NbCoNiSn (space group F-43m)
functional: ML-r2SCAN meta-GGA
interband ε2 (5 eV): 10.7

Ti<sub>4</sub>SiC<sub>2</sub>S (space group Pca2<sub>1</sub>)
functional: ML-r2SCAN meta-GGA
interband ε2 (5 eV): 10.6

CeCo4Al (space group Cmmm)
functional: ML-r2SCAN meta-GGA
interband ε2 (5 eV): 7.20

La<sub>2</sub>IrZn intermetallic (space group R3m)
functional: ML-r2SCAN+rVV10
interband ε2 (5 eV): 6.27

SrZrB12 (space group P-4)
functional: ML-r2SCAN meta-GGA
interband ε2 (5 eV): 9.0

Mn10Co5Cu3P12 (space group R3)
functional: ML-r2SCAN meta-GGA
interband ε2 (5 eV): 9.2

Zr9Co3Cu2Pt7 (space group P-62m)
functional: ML-r2SCAN meta-GGA
interband ε2 (5 eV): 11.4

SrSc<sub>2</sub>Pd<sub>3</sub> intermetallic (space group P4/mmm)
functional: ML-r2SCAN meta-GGA
interband ε2 (5 eV): 9.8

Sr<sub>3</sub>Ag<sub>4</sub>Bi<sub>4</sub> intermetallic (space group Immm)
functional: ML-r2SCAN+rVV10
interband ε2 (5 eV): 5.85

Zn<sub>2</sub>SbP<sub>3</sub>Au<sub>12</sub> (space group P31m)
functional: ML-r2SCAN meta-GGA
interband ε2 (5 eV): 6.47

La<sub>3</sub>Mg<sub>8</sub>In<sub>4</sub>Co<sub>3</sub>W<sub>2</sub> (space group P4/mmm)
functional: ML-r2SCAN meta-GGA
interband ε2 (5 eV): 6.28

aluminum copper selenide Al<sub>4</sub>CuSe<sub>8</sub> (space group Cmmm)
functional: ML-r2SCAN meta-GGA
interband ε2 (5 eV): 8.38

Ti6TaHf5 (space group Cmmm)
functional: ML-r2SCAN meta-GGA
interband ε2 (5 eV): 8.6

Cu4Zn2Ge (space group Cmmm)
functional: ML-r2SCAN meta-GGA
interband ε2 (5 eV): 6.33

Ca<sub>2</sub>Ag<sub>3</sub>GaSn<sub>4</sub> intermetallic (space group P-4m2)
functional: ML-r2SCAN meta-GGA
interband ε2 (5 eV): 4.85

FeNiRh4Zn2 (space group P4/mmm)
functional: ML-r2SCAN meta-GGA
interband ε2 (5 eV): 5.28

indium titanium oxide InTiO<sub>2</sub> (space group P3m1)
functional: ML-r2SCAN+rVV10
interband ε2 (5 eV): 3.63

MgCoOs intermetallic (space group P-62m)
functional: ML-r2SCAN meta-GGA
interband ε2 (5 eV): 7.73

Bi<sub>4</sub>SbPS<sub>2</sub> (space group P2/m)
functional: ML-r2SCAN meta-GGA
interband ε2 (5 eV): 3.84

Ba<sub>2</sub>La<sub>3</sub>In<sub>5</sub>Sn intermetallic (space group P-6m2)
functional: ML-r2SCAN meta-GGA
interband ε2 (5 eV): 5.89

MgPdZn intermetallic (space group P-62m)
functional: ML-r2SCAN meta-GGA
interband ε2 (5 eV): 4.05

ZrPd<sub>7</sub>Bi<sub>2</sub> intermetallic (space group I4/mmm)
functional: ML-r2SCAN meta-GGA
interband ε2 (5 eV): 6.92

Cu3Bi2Ga9 (space group Immm)
functional: ML-r2SCAN meta-GGA
interband ε2 (5 eV): 4.45

Sr2Ru4SbGa3 (space group P-4m2)
functional: ML-r2SCAN meta-GGA
interband ε2 (5 eV): 5.47

Sc<sub>6</sub>TlP<sub>2</sub>Se<sub>3</sub> (space group C2/m)
functional: ML-r2SCAN meta-GGA
interband ε2 (5 eV): 8.28

Y<sub>2</sub>MgIn<sub>10</sub>Pd intermetallic (space group R-3m)
functional: ML-r2SCAN meta-GGA
interband ε2 (5 eV): 4.40

Nd<sub>5</sub>Ir<sub>2</sub>Bi intermetallic (space group I4/mcm)
functional: ML-r2SCAN meta-GGA
interband ε2 (5 eV): 8.6

calcium chromium phosphide CaCr<sub>4</sub>P<sub>3</sub> (space group Cmcm)
functional: ML-r2SCAN meta-GGA
interband ε2 (5 eV): 8.9

palladium silver phosphide Pd<sub>5</sub>AgP (space group P4/mmm)
functional: ML-r2SCAN meta-GGA
interband ε2 (5 eV): 5.14

IrZnGa<sub>4</sub> intermetallic (space group I4/mcm)
functional: ML-r2SCAN meta-GGA
interband ε2 (5 eV): 9.4

Ag4In2Fe (space group P-43m)
functional: ML-r2SCAN meta-GGA
interband ε2 (5 eV): 3.78

Sc<sub>2</sub>Al<sub>3</sub>Ge<sub>3</sub>Pt<sub>13</sub> (space group I4/mmm)
functional: ML-r2SCAN meta-GGA
interband ε2 (5 eV): 7.76